# Machine-learning estimates for possibly hypothetical materials

| Compound | Space group | Method | Free-carrier plasma frequency [eV] |
|---|---|---|---|
| Sr6Mg2Al3In | Pmma | ML-DFT-r2SCAN | 2.6 |
| Ba₃Pt₃Zn₂ | Cmcm | ML-DFT-r2SCAN | 2.4 |